According to ML-r²SCAN+rVV10 on a learned potential's paths, Be migration by the interstitial mechanism in Ba2BeSb2 in Ibam (charge: 2, path: the easiest) has a diffusion energy barrier of 0.8 eV.